Neural-network predictions for known or invented materials.

At the ML-r2SCAN+rVV10 with HSE06 band edges level, Fm-3m VN(100) on F-43m ZnS(110) (remark: this method failed a lab check) shows an electron barrier of 1.21 eV. According to ML-r2SCAN+rVV10 with HSE06 band edges, a Zn(0001)/MoSe2(0001) stack (remark: this method failed a lab check) has an electron barrier of 0.44 eV.